Compound & Space group & Case & Method & Remark & Result \\
\hline
tetragonal C₃Hf₆Mg₆N₄ & P4/mmm, #123 & (110) surface & ML-r2SCAN & - & work function 3.22 eV \\
CsRbCl2F8 & I-4 & - & ML-r2SCAN & - & hole effective mass mh* 22.5 m_0 \\
CuIn2GeO6 & P1 & - & ML-r2SCAN & - & conduction-band effective mass 6.0 m_0 \\
Co3Bi on amorphous HfO2 with 7 O/nm² between them & - & - & ML-r2SCAN & a learned potential made the glass; this method failed a lab check & effective workfunction Φ_eff 4.95 eV \\